Output of a DFT surrogate

At the ML-r²SCAN with HSE06 band edges level, an O-for-P substitution in tetragonal Cd$_2$SnSiP$_4$ (I$\bar{4}$) (at the chemical potential limit most favorable to the defect) (remark: further charges may be stable) shows a formation energy with Fermi level in mid gap of 2.25 eV.